Estimates, from a fitted model

# ML-estimated band gap [eV]; ML-estimated modulus of elasticity [GPa]; ML-estimated formation enthalpy [eV/atom]; ML-estimated zero-frequency dielectric constant
Nd0.2Sb1.8Te3 (R-3m) = 0.30 49.3 -0.26 162
CF2Gd2 = 1.17 129 -2.6 17.9
ClF = 3.67 12.8 -0.50 3.65
Rb0.8K0.2CaF3 = 10.73 66 -3.7 7.4
Sc5W2O12 = 1.57 225 -3.3 20.1
BaN2Zn2 = 1.42 133 -0.46 30.7
Cs2ZnSn2.94Ge0.06Se8 = 2.05 26.5 -0.77 9.5
AgBiOTe = 0.54 54 -0.60 88